ML estimates for possibly hypothetical materials (not first-principles results)

ZnCdSe (Zn fraction 0.3125)/Cd0.6875Mg0.3125S0.75Te0.25 heterojunction, pseudomorphic on InP(110) by ML-HSE06 with spin–orbit coupling (remark: this method failed a lab check) => conduction-band edge of Cd0.6875Mg0.3125S0.75Te0.25 above that of Zn0.3125Cd0.6875Se 0.3 eV
a-Ta2O3/SiGe interface by ML-r²SCAN with hybrid band edges (remark: a learned potential made the glass; this method failed a lab check) => conduction-edge offset (Ta2O3 relative to SiGe) 1.1 eV
ZnMg3Te4 in Pmn21, orthorhombic by ML-r²SCAN => electron effective mass m* 0.20 m0
Ti3InN(100)/magnesium fluoride (110) by ML-r²SCAN+rVV10 with HSE06 band edges (remark: this method failed a lab check) => n-type SBH 2.1 eV
lithium/gallium nitride (0001) by ML-r²SCAN with HSE06 band edges (remark: this method failed a lab check) => n-type SBH 0.4 eV
Hf4Mg2CN in P-3m1, trigonal by ML-r²SCAN => E_f -0.7 eV atom⁻¹
titanium hydride/silicon(111), with Ag segregation by ML-r²SCAN => γ_int 1.0 J m-2
Fr2LiTlF6 in Fm-3m, at 300 K by ML-r²SCAN => monoisotopic lattice thermal conductivity 1.0 W/(m·K)
La0.5Bi0.5ScO3/barium titanate heterojunction, pseudomorphic on SrTiO3(001) by an ML model of a dielectric-dependent hybrid with spin–orbit coupling (remark: this method failed a lab check) => valence-band edge of La0.5Bi0.5ScO3 above that of BaTiO3 0.8 eV
Mg-doped Al2O3 glass (19 cation % Mg) by ML-r²SCAN (remark: a learned potential made the glass) => low-frequency dielectric constant 9
scandium/β-Ga2O3(100) by ML-r²SCAN with HSE06 band edges (remark: this method failed a lab check) => n-type SBH 0.1 eV
CdMgSi2As2 in Pna21, orthorhombic, at T = 300 K by ML-r²SCAN+rVV10 => monoisotopic lattice thermal conductivity 5 W/(m·K)
SmSF(001) on top of Hf2N2S(0001) by ML-r²SCAN+rVV10 with HSE06 band edges (remark: 4f levels left out) => valence-band edge of SmSF above that of Hf2N2S -0.9 eV
Tl3V5(111) slab in I4/mcm, tetragonal by ML-PBEsol => electron work function 4.1 eV
CuLaBaSe3 in Cmcm, orthorhombic by ML-r²SCAN+rVV10 => electron effective mass m* 0.6 m0
Ga4ZnCdS8 in P-4, tetragonal by ML-r²SCAN => bulk modulus B_0 46 GPa